Predictions of a model fitted to DFT for materials that may not exist:

ML-r2SCAN+rVV10 run on film of Fe (110) on CuAlO2 (01−12) (remark: this method failed a lab check) finished: work of separation = 1.80 J/m²
ML-r2SCAN+rVV10 run on film of Ag (001) on Zr-ended ZrB2 (0001) (remark: this method failed a lab check) finished: work of separation = 3.19 J/m²
ML-r2SCAN+rVV10 run on film of Pb (111) on WSi2 (101) (remark: this method failed a lab check) finished: work of separation = 1.43 J/m²
ML-r2SCAN+rVV10 run on film of Rh (111) on TiSi-ended Ti5Si3 (10−11) (remark: this method failed a lab check) finished: work of separation = 4.99 J/m²
ML-r2SCAN+rVV10 run on film of Bi (0001) on N-ended Ta2N (0001) (remark: this method failed a lab check) finished: work of separation = 0.50 J/m²
ML-r2SCAN+rVV10 run on film of Pb (111) on YF3 (001) (remark: this method failed a lab check) finished: work of separation = 0.39 J/m²
ML-r2SCAN+rVV10 run on film of Ag (111) on Pd2Si (11−21) (remark: this method failed a lab check) finished: work of separation = 2.33 J/m²
ML-r2SCAN+rVV10 run on Ir(111) on Si2N2O(110) (sinoite structure) (remark: this method failed a lab check) finished: work of separation = 2.00 J/m²
ML-r2SCAN+rVV10 run on Al(111) on BaO(001) (rock salt structure) (remark: this method failed a lab check) finished: work of separation = 0.94 J/m²
ML-r2SCAN+rVV10 run on film of TiN (001) on baddeleyite-type HfO2 (111) (remark: this method failed a lab check) finished: work of separation = 1.09 J/m²
ML-r2SCAN+rVV10 run on CuPd(110) on LaInO3(100) (orthorhombic perovskite structure) (remark: this method failed a lab check) finished: work of separation = 1.56 J/m²
ML-r2SCAN+rVV10 run on film of Pb (001) on KBr (110) (remark: this method failed a lab check) finished: work of separation = 0.23 J/m²